Neural-network predictions:

formula  symmetry  functional  κ_L (avg., isotopically pure, 300 K, r2SCAN-BTE) [W m-1 K-1]
Al4SiO8  P21  ML-DFT (r2SCAN)  20.4